A fitted model's guesses for known or invented materials (not calculations).

ML-r2SCAN+rVV10 with HSE06 band edges run on Ag(001) on GeO2(0001) (quartz structure) finished: electron injection barrier = 0.22 eV
ML-r2SCAN run on a-SiO₂/(B,Ge)Ox/a-HfO₂ (B:Ge = 50:50 in the interlayer) (remark: a learned potential made the glass; this method failed a lab check; the HfO2 is largely crystalline) finished: threshold voltage shift ΔVth = -0.146 V